Compound & Symmetry & Case & Theory & Remark & Result \\
\hline
amorphous GeZrO$_{x}$ (Ge:Zr = 91:9) & - & - & ML-r²SCAN+rVV10 & a learned potential made the glass & density 3.74 g/cm³ \\
Ti$_{4}$PtB$_{6}$ & P$\bar{6}$m2 & - & ML-DFT-r2SCAN & - & shear modulus 164 GPa \\
Cs$_{5}$Ta$_{2}$S$_{4}$Cl$_{9}$ & Immm & V$_{S}$ & ML-DFT-HSE06 & further charges may be stable & transition level above valence band (0/-1) 2.48 eV \\
CdHg$_{2}$O$_{3}$ & Imm2 & O$_{i}$ & ML-r²SCAN with HSE06 band edges & further charges may be stable & transition level above valence band (0/-1) 0.66 eV \\
amorphous Se$_{0.57}$Te$_{0.39}$Ge$_{0.04}$ & - & - & an ML model of a learned potential & - & density 4.86 g/cm³ \\
Mg$_{2}$SiTe$_{4}$ & I$\bar{4}$ & Mg–Te antisite pair, charge: 0 & ML-r²SCAN+rVV10 & - & energy to exchange two nearby atoms 4.34 eV \\
amorphous In$_{0.35}$Te$_{0.34}$Se$_{0.19}$Ta$_{0.12}$ & - & - & ML-DFT-r2SCAN & a learned potential made the glass & static dielectric constant 23.2 \\
amorphous S81Al19 oxynitride with 28% N & - & - & ML-DFT-r2SCAN & a learned potential made the glass & predicted gap with tail states 3.18 eV \\
YErSi$_{6}$Ni$_{10}$ & P$\bar{3}$ & - & ML-DFT-r2SCAN & - & shear modulus 74 GPa \\
TiFeNi & Imma & (301) surface & ML-DFT-r2SCAN & - & surface energy 2.46 J/m2 \\
ZrNi3 on Ge(001) & - & - & ML-DFT-r2SCAN & - & interface energy 0.66 J/m² \\
Ag$_{3}$Pb$_{2}$Cl$_{7}$ & Cm & - & ML-r²SCAN+rVV10 & - & predicted band gap 2.72 eV \\
a-Hf$_{2}$In$_{2}$O$_{7}$/4H-SiC heterojunction & - & - & ML-r²SCAN with hybrid band edges & a learned potential made the glass; this method failed a lab check & electron barrier -1.03 eV \\
CsAuTe & R$\bar{3}$ & (10$\bar{1}$1) slab & ML-r²SCAN+rVV10 & - & ionization potential 3.92 eV \\
amorphous Fe$_{0.62}$Ga$_{0.38}$ (density 1.646 g/cm³) & - & - & ML-r²SCAN+rVV10 & a learned potential made the glass & Young's modulus 103 GPa \\
CsFe(HPO$_{3}$)$_{2}$ & P6$_{3}$mc & - & ML-r²SCAN+U & without LO-TO splitting & highest zone-center phonon 2494 cm-1 \\
Cs3Ga2AlTe6 & I4/mcm & - & ML-DFT-HSE06 & - & predicted band gap 1.87 eV \\
MoS4 & Ibam & - & ML-r²SCAN+rVV10 & - & formation energy -0.40 eV/atom \\
Re(0001)/HfO$_{2}$(101) (tetragonal zirconia type) interface & - & - & ML-r²SCAN+rVV10 with HSE06 band edges & - & electron barrier 2.38 eV \\
InGaSnO$_{5}$ & P2/m & (10$\bar{2}$) slab & ML-r²SCAN+rVV10 & - & surface energy 1.18 J/m2 \\
SeO(OH) & P2$_{1}$/m & - & ML-DFT-r2SCAN & - & electron effective mass 1.40 m_e \\
amorphous Se$_{0.59}$Sb$_{0.2}$S$_{0.12}$Ge$_{0.09}$ & - & - & ML-r²SCAN+D3 & a learned potential made the glass & predicted gap without tail states 1.47 eV \\
Al$_{7}$O$_{2}$F$_{17}$ & C2/c & - & ML-G0W0 with spin-orbit coupling & - & predicted band gap 10.40 eV \\
La8Ir3Pt4Rh & Amm2 & - & ML-DFT-r2SCAN & - & bulk modulus 89 GPa \\
AuAg$_{4}$ & Ccce & - & ML-DFT-r2SCAN & - & resistivity at 300 K 2.93 μΩ cm \\
LaNiAuPt$_{2}$ & I$\bar{4}$m2 & - & ML-DFT-r2SCAN & - & predicted band gap 0.00 eV \\
La$_{7}$ScZr$_{6}$N$_{14}$ & Fmm2 & - & ML-DFT-r2SCAN & - & formation energy -1.73 eV/atom \\
film of ZnP$_{2}$(001) on Sr$_{2}$Si(100) & - & - & ML-r²SCAN+rVV10 & this method failed a lab check & work of separation 1.19 J/m² \\
NaMo$_{3}$O$_{8}$ & P2$_{1}$ & - & ML-r²SCAN+U and HSE06 & - & electronic permittivity 6.35 \\
LiTi2N & P63/mmc & (0001) surface & ML-DFT-r2SCAN & - & surface energy 0.85 J/m2 \\
Mn2Gd2O7 & C2/m & - & ML-r²SCAN+U & - & hole mass 2.68 m_e \\
Ca$_{3}$Sr & P$\bar{6}$m2 & - & ML-DFT-r2SCAN & - & predicted band gap 0.00 eV \\